Estimates for ideal, clean interfaces

With estimated r²SCAN+rVV10, we obtain for Co(0001)/NbC(110) (rock salt structure) (remark: this method has passed no lab check, and failed one on pairs that react) a work of separation of 4.3 J/m². With estimated r²SCAN+rVV10, we obtain for a film of cubic TmAu(111) on CrB-type TaB(010) a work of separation of 3.5 J/m².